Learned estimates of DFT results for materials that may not exist.

[ML-r²SCAN] Be6Co2MoSe10 (P-1), at 300 K: volumetric heat capacity at constant volume = 1.9 MJ/(m³ K)